Estimated by a model fitted to DFT

β-Ga2O3, N substituting for O paired with Re substituting for Ga by ML-HSE06 (remark: shallow levels aren't counted) => (+1/0) level measured from the valence band maximum 3.25 eV
4H-SiC (P63mc), F on C's site next to Pt on C's site by ML-predicted HSE06 (remark: shallow levels aren't counted) => transition level above valence band (0/-1) 2.42 eV
monoclinic ZrO2 (P21/c), first-neighbour pair formed by a single Ba atom replacing Zr and one N atom in place of a host O atom by ML-predicted HSE06 => pair binding energy for a Fermi level at mid-gap -0.19 eV
θ-Al2O3, Na_Al-W_Al pair by ML-predicted HSE06 (remark: shallow levels aren't counted) => ε(+2/+1) − E_V 0.26 eV
wurtzite AlN (P63mc), complex of Mg substituting for Al and the Mo-on-Al substitution at nearest-neighbour separation by ML-HSE06 => binding energy when E_F lies at mid-gap 0.59 eV
polar orthorhombic HfO2, La_Hf-Hf_i complex by ML-predicted HSE06 (remark: shallow levels aren't counted) => location of ε(-1/-2) above the valence band edge 5.25 eV
α-SnO (P4/nmm), nearest-neighbour configuration of an interstitial Li atom and substitutional Ga on the O site by ML-predicted HSE06 (remark: shallow levels aren't counted) => E(+4/+2) − E_VBM 0.06 eV
AlAs, P on As moving with a neighbouring V_As [-1], zinc-blende by ML-predicted r2SCAN => energy barrier for diffusion (excluding formation) 2.5 eV